These calculated values have been blurred a little, so none is exact

crystal; space group; case; functional; result
m-HfO2; -; Sc–Ti defect pair (Sc_Hf–Ti_Hf); approximate HSE06 hybrid DFT; binding energy (positive if they attract) (Sc_Hf(-1) + Ti_Hf(0) → Sc_Hf–Ti_Hf(-1)) 0.31 eV
wurtzite GaN; P63mc; Fe on Ga's site next to S on N's site; approximate HSE06 hybrid DFT; binding energy (positive if they attract) (Fe_Ga(0) + S_N(+1) → Fe_Ga–S_N(+1)) 0.11 eV
corundum (Al2O3); -; Ti–Y defect pair (Ti_Al–Y_Al); approximate HSE06 hybrid DFT; binding energy (positive if they attract) (Fermi level at the conduction band's bottom) 0.3 eV